ML-r2SCAN predicts that Cu2NbO4F (space group Pnnm) has an electron effective mass m* of 5.8 m_e. ML-r2SCAN+rVV10 predicts that Cs4Mg2TlCu4I15 (space group C2) has an electron effective mass m* of 0.72 m_e. ML-r2SCAN gives ScMgSbO (space group P4/nmm) an electron effective mass m* of 0.81 m_e. ML-r2SCAN+rVV10 predicts that Si4B30As4P (space group P-1) has an electron effective mass m* of 0.61 m_e. ML-r2SCAN gives BaSrMgTeO7 (space group P-1) an electron effective mass m* of 0.62 m_e. ML-r2SCAN gives the rubidium zinc fluoride Rb3Zn2F7 (space group I4/mmm) an electron effective mass m* of 0.52 m_e. ML-r2SCAN+rVV10 gives Sn2(BF4)F3 (space group P21/c) an electron effective mass m* of 1.45 m_e. ML-r2SCAN+U predicts that Na2Co5Sn4O16Cl4 (space group P-1) has an electron effective mass m* of 6.9 m_e. ML-r2SCAN+rVV10 gives Cs5Si9Ge6B5P20 (space group P-1) an electron effective mass m* of 0.90 m_e. ML-r2SCAN+rVV10 predicts that NaAgSr2Cl6 (space group R3) has an electron effective mass m* of 0.46 m_e. ML-r2SCAN, without spin-orbit coupling, over all directions gives Sr3P2O2S6 (space group P-3) an electron effective mass m* of 0.83 m_e. ML-r2SCAN+rVV10 predicts that La2YMg3Sc3Se12 (space group Fmm2) has an electron effective mass m* of 0.79 m_e.